Machine-learning estimates, not calculations

Compound	Space group	System	Theory	Remark	Result
corundum aluminum oxide	R-3c, no. 167	rhenium diffusing interstitially, q = +3	ML-HSE06	-	migration barrier 3.78 eV
HfZrO₄ (HZO)	Pc, no. 7	germanium–vacancy defect pair (Ge_Hf–V_Hf), alloy with ordered site occupancy	surrogate HSE06	-	binding energy (neutral pair from neutral constituents, isolated defects minus complex) 0.73 eV
m-zirconium dioxide	-	arsenic–iodine defect pair (As_Zr–I_O)	surrogate HSE06	-	binding energy (As_Zr′′′ + I_O• ⇌ (As_Zr–I_O)′′, isolated defects minus complex) 1.88 eV
GaN (gallium(III) nitride)	-	barium–calcium defect pair (Ba_Ga–Ca_Ga)	ML-predicted HSE06	-	binding energy (neutral pair from neutral constituents, isolated defects minus complex) 0.88 eV
m-hafnia	-	sodium–tungsten defect pair (Na_Hf–W_Hf)	ML-predicted HSE06	-	binding energy (EF at the CBM, isolated defects minus complex) -0.9 eV
α-quartz silicon dioxide	-	silver–nitrogen defect pair (Ag_Si–N_O)	ML-estimated HSE06	-	binding energy (Ag_Si′′ + N_O× ⇌ (Ag_Si–N_O)′′, isolated defects minus complex) 1.49 eV
AlN (aluminum nitride)	-	lutetium–silicon defect pair (Lu_Al–Si_Al)	surrogate HSE06	-	binding energy (neutral pair from neutral constituents, isolated defects minus complex) 0.47 eV
InP (indium(III) phosphide)	-	silicon–zinc defect pair (Si_P–Zn_In)	ML-predicted HSE06	shallow levels aren't counted	(0/-1) CTL above the VBM 0.13 eV
bixbyite indium(III) oxide	Ia-3, no. 206	carbon–gallium defect pair (C_In–Ga_O)	surrogate HSE06	-	binding energy (C_In• + Ga_O••••• ⇌ (C_In–Ga_O)••••••, isolated defects minus complex) 1.05 eV
GaAs (gallium(III) arsenide)	-	oxygen–oxygen defect pair (O_As–Oᵢ)	ML-estimated HSE06	-	binding energy (O_As′ + Oᵢ× ⇌ (O_As–Oᵢ)′, isolated defects minus complex) 0.91 eV
A-lanthana	-	tantalum–oxygen defect pair (Ta_La–Oᵢ)	ML-estimated HSE06	shallow levels aren't counted	(+2/0) CTL above the VBM 1.81 eV
rhombohedral LAO	R-3c, no. 167	boron–carbon defect pair (B_La–Cᵢ)	ML-HSE06	shallow levels aren't counted	(-1/-2) CTL above the VBM 4.06 eV
3C-silicon carbide	-	beryllium–nitrogen defect pair (Be_Si–N_C)	ML-HSE06	shallow levels aren't counted	(0/-1) CTL above the VBM 0.6 eV
h-boron nitride	-	magnesium–nickel defect pair (Mg_B–Niᵢ)	ML-estimated HSE06	shallow levels aren't counted	(0/-1) CTL above the VBM 3.84 eV
β-gallium(III) oxide	-	silicon–strontium defect pair (Si_Ga–Sr_Ga)	ML-HSE06	shallow levels aren't counted	(+1/0) CTL above the VBM 0.68 eV
rutile titania	P4₂/mnm, no. 136	cobalt diffusing interstitially, q = +1	ML-estimated HSE06	-	migration barrier 0.88 eV